Surrogate-model predictions

According to ML-predicted r2SCAN+rVV10, the TiO (001)/LaZn (110) interface has an ideal work of separation (W$_{sep}$) of 2.04 J/m^2. At the ML-predicted r2SCAN+rVV10 level, Fm-3m HfB12(100) on P63/mmc Ta2GaC(0001) shows an ideal work of separation (W$_{sep}$) of 5.13 J/m^2. At the ML-predicted r2SCAN+rVV10 level, the interface between Rh (111) and ThO$_{2}$ (110) (remark: this method failed a lab check: a work of adhesion's change between two substrates) shows a separation work of 1.38 J/m^2. At the ML-predicted r2SCAN+rVV10 level, P63/mmc Mg(0001) on P-6m2 WC(10-10) shows an ideal work of separation (W$_{sep}$) of 2.73 J/m^2. According to ML-predicted r2SCAN+rVV10, P63/mmc Re(10-10) on R-3m NaInSe2(10-11) (remark: this method failed a lab check: work of separation) has an ideal work of separation (W$_{sep}$) of 1.97 J/m^2. At the ML-predicted r2SCAN+rVV10 level, the TaO$_{2}$ (110)/Ti$_{2}$GaN (0001) interface shows an ideal work of separation (W$_{sep}$) of 3.69 J/m^2. According to ML-predicted r2SCAN+rVV10, the Cd (10$\bar{1}$0)/t-HfO$_{2}$ (101) interface (remark: this method failed a lab check: work of separation) has an ideal work of separation (W$_{sep}$) of 0.57 J/m^2. At the ML-predicted r2SCAN+rVV10 level, the Si$_{2}$CN$_{4}$ (100)/BeSiN$_{2}$ (010) interface shows an ideal work of separation (W$_{sep}$) of 2.45 J/m^2.